# Properties predicted by machine learning (not simulated directly)

With ML-r²SCAN+rVV10, we obtain for double-layer Sr2CdO2I2 (remark: this method failed a lab check) an energy per unit area required to separate the layers of 0.272 J/m2.
Calculations on the Ba-Pt-Ag compound Ba8Pt2Ag3 (space group C2/m) with ML-PBEsol yield a resistivity ρ at 300 K of 61 uOhm cm.
With ML-r²SCAN, we obtain for a neutral vacant hafnium site in hafnium zirconium aluminum carbide (Hf3ZrAl8C10) (space group Cmmm) (hafnium chemical potential at its upper limit) a defect formation enthalpy ΔHf of 7.71 eV.
With ML-r²SCAN, we obtain for Al3 Ga10 Ge9 Sc4 V2 (space group Pmmm) a free-carrier plasma frequency of 3.40 eV.
Calculations on interstitial Ti in Ho10Zr4Ti6O35 (space group R-3m) with ML-r²SCAN with HSE06 band edges (remark: further charges may be stable; 4f levels left out) yield a transition level ε(1+/0) measured from the VBM of 4.06 eV.
With an ML model of the study of adsorption in HSE06+D4 (starting from r²SCAN+rVV10's structures), we obtain for the (11-1) surface of hafnium tantalum carbide (Hf5TaC6) (space group C2/m) an energy of adsorption of sulfur from D4-corrected HSE06 of -1.86 eV.
Calculations on a-Si0.85Zr0.15O1.43N0.38 with ML-r²SCAN+rVV10 (remark: a learned potential made the glass) yield a mass density of 2.85 g/cm³.
Calculations on a-ZrO2-WO3-In2O3 (22 mol% WO3 and 4.7 mol% In2O3, balance ZrO2) with ML-r²SCAN+rVV10 (remark: a learned potential made the glass) yield an E-modulus of 105 GPa.